# Approximate values from a learned model

The (001) surface plane of monoclinic Ba2Zr5Zn3B3 (barium zirconium zinc boride) (C2/m, #12) was studied in ML-DFT-r2SCAN, where its E_surf equals 0.37 J m-2.
Within ML-TASK, triclinic SiAg2GeB2O8 (P1, #1) is found to have an estimated bandgap of 3.45 eV.
Within ML-DFT-r2SCAN, amorphous HfO2 covered by crystalline W3MoN4 (remark: a learned potential made the glass) is found to have a rigid work of separation of 1.74 J m-2.
Within ML-DFT-r2SCAN, hexagonal TbSc7Ti16S32 (terbium scandium titanium sulfide) (P6322, #182) is found to have a plasma frequency ωp of 0.95 eV.
Ca vacancy migration in orthorhombic Ca2ZrO4 (calcium zirconium oxide) (Pbam, #55) (ion charge: 2, path: the easiest) was studied in ML-r2SCAN on a learned potential's paths, where its migration barrier equals 0.80 eV.
Within ML-DFT-r2SCAN, Sc2PtAs2 (P21) is found to have an estimated bandgap of 0.00 eV.
Within ML-r2SCAN with HSE06's shift, Ti0.73Al0.16Ta0.11O1.975 glass (remark: a learned potential made the glass; this method failed a lab check) is found to have an estimated Tauc gap of 4.10 eV.
tetragonal CsNbO2F2 (I4/mcm, #140) was studied in ML-DFT-r2SCAN (remark: without LO-TO splitting), where its ω_max(Γ) equals 837 cm^-1.
triclinic Fe7H7Br5Ru (P-1, #2) was studied in ML-DFT-HSE06, where its estimated bandgap equals 2.07 eV.
Within ML-r2SCAN+rVV10 with HSE06 band edges, the Zr (0001)–1L WSSe (S side down) interface (remark: this method failed a lab check) is found to have an n-type Schottky barrier of 0.70 eV.
Within ML-r2SCAN+rVV10, WSi2 (001) [I4/mmm] on Cu3Au (100) [Pm-3m] (remark: this method failed a lab check) is found to have a work of separation of 3.63 J m-2.
V4CAu3 (P63/mmc) was studied in ML-DFT-r2SCAN, where its shear modulus equals 69 GPa.
Within ML-r2SCAN+rVV10 with HSE06 band edges, the AuIn2 (111)–1L arsenene interface (remark: this method failed a lab check) is found to have an n-type Schottky barrier of 0.66 eV.
orthorhombic Y-Zr-Zn-Ag compound Y3Zr3ZnAg5 (Pmn21, #31) was studied in ML-DFT-r2SCAN, where its plasma frequency ωp equals 2.18 eV.
monoclinic Zr6C5 (zirconium carbide) (C2/c, #15) was studied in ML-DFT-r2SCAN, where its plasma frequency ωp equals 3.16 eV.
Within ML-r2SCAN+rVV10, CsBr (110) [Pm-3m] on HfO2 (111) [Fm-3m] (remark: this method failed a lab check) is found to have a work of separation of 0.32 J m-2.